# ML estimates for known or invented materials (not simulated directly)

Compound & Theory & Remark & Work of separation with slabs frozen at the interface geometry [J/m²] \\
\hline
crystalline TiWC$_{2}$ on a-HfSiO$_{4}$ & ML-r2SCAN & a learned potential made the glass & 0.92 \\